Machine-learning estimates, not calculations

| compound | theory | remark | work of separation (WoS) [J/m^2] |
|---|---|---|---|
| tetragonal zirconium silicon sulfide (001)/cubic ScPd3(100) stack | ML-estimated r2SCAN+rVV10 | - | 1.91 |
| cubic FeNi3(110)/hexagonal Pt2Si3(0001) stack | ML-estimated r2SCAN+rVV10 | - | 4.37 |
| cubic PtSn2(111)/cubic hafnium nitride (100) stack | ML-estimated r2SCAN+rVV10 | - | 1.5 |
| fcc nickel(111)/cubic indium antimonide (100) stack | ML-estimated r2SCAN+rVV10 | this method failed a lab check: work of separation | 2.28 |
| Fm-3m PaAs(100) on P42/mnm MgF2(100) | ML-estimated r2SCAN+rVV10 | this method failed a lab check: work of separation | 0.56 |
| hexagonal NbAu2(10-11)/hexagonal beryllium(0001) stack | ML-estimated r2SCAN+rVV10 | - | 3.3 |
| orthorhombic scandium monosilicide (010)/AlB2-type yttrium disilicide (11-20) stack | ML-estimated r2SCAN+rVV10 | - | 1.94 |
| α-V2C(110)/fcc silver(111) stack | ML-estimated r2SCAN+rVV10 | - | 2.9 |
| cubic TmAu(100)/trigonal tantalum hemicarbide (0001) stack | ML-estimated r2SCAN+rVV10 | - | 3.71 |
| P4/mmm NbRu(101) on Im-3m Ra(110) | ML-estimated r2SCAN+rVV10 | - | 1.71 |
| tetragonal copper zinc germanium sulfide (110)/perovskite calcium stannate (010) stack | ML-estimated r2SCAN+rVV10 | - | 0.74 |
| tetragonal AgLaOS(001)/orthorhombic bismuth indate (110) stack | ML-estimated r2SCAN+rVV10 | - | 0.82 |